# Surrogate-model predictions for materials that may not exist

ML-r²SCAN+rVV10 with HSE06 band edges run on Na5AgP2 (P63/mmc), P vacancy, in the growth that favours it most (remark: further charges may be stable) finished: energy of defect formation with the Fermi level at the gap centre = 0.96 eV
ML-r²SCAN+rVV10 with HSE06 band edges run on Bi2Se2S (Pnma), Sn at the Bi position (Sn_Bi), in the growth that favours it most (remark: further charges may be stable) finished: energy of defect formation with the Fermi level at the gap centre = 0.54 eV
an ML model of the study of a defect (r²SCAN, against HSE06's band edges) run on AlMgLiSe3 (Cm), interstitial H atom (H_i) (remark: further charges may be stable) finished: defect formation energy for a midgap Fermi level, minimized over the allowed atomic chemical potentials = 1.68 eV
ML-r²SCAN+rVV10 with HSE06 band edges run on CdZn2Mn3Ca4Se10 (P-1), Zn-on-Ca antisite defect (Zn_Ca), in the growth that favours it most (remark: further charges may be stable) finished: energy of defect formation with the Fermi level at the gap centre = 0.58 eV
ML-r²SCAN with HSE06 band edges run on DyPS4 (I4_1/acd), Pm at the Dy position (Pm_Dy), in the growth that favours it most (remark: further charges may be stable) finished: energy of defect formation with the Fermi level at the gap centre = -0.08 eV
an ML model of the study of a defect (r²SCAN+rVV10, against HSE06's band edges) run on As4S5 (P21/m), interstitial Ca (remark: further charges may be stable) finished: defect formation energy for a midgap Fermi level, minimized over the allowed atomic chemical potentials = 2.15 eV
ML-r²SCAN+rVV10 with HSE06 band edges run on ZnCa2P2 (P6_3/mmc), Tm at the Ca position (Tm_Ca), in the growth that favours it most (remark: further charges may be stable) finished: energy of defect formation with the Fermi level at the gap centre = 0.64 eV
ML-r²SCAN+rVV10 with HSE06 band edges run on RbSb2 (C2/m), interstitial H atom (H_i), in the growth that favours it most (remark: further charges may be stable) finished: energy of defect formation with the Fermi level at the gap centre = 1.40 eV
an ML model of the study of a defect (r²SCAN+rVV10, against HSE06's band edges) run on vanadium(V) oxide (Pnma), Tc at the vanadium position (Tc_V) (remark: further charges may be stable) finished: defect formation energy for a midgap Fermi level, minimized over the allowed atomic chemical potentials = -0.33 eV
an ML model of the study of a defect (r²SCAN, against HSE06's band edges) run on AlInP2 (P-4m2), Zn at the In position (Zn_In) (remark: further charges may be stable) finished: defect formation energy for a midgap Fermi level, minimized over the allowed atomic chemical potentials = -0.01 eV
an ML model of the study of a defect (r²SCAN, against HSE06's band edges) run on AlLiSi2As4 (Pc), In at the Al position (In_Al) (remark: further charges may be stable) finished: defect formation energy for a midgap Fermi level, minimized over the allowed atomic chemical potentials = -0.01 eV
ML-r²SCAN with HSE06 band edges run on Gd2GeB2O8 (Pbcn), N on O's site, in the growth that favours it most (remark: further charges may be stable) finished: energy of defect formation with the Fermi level at the gap centre = 2.51 eV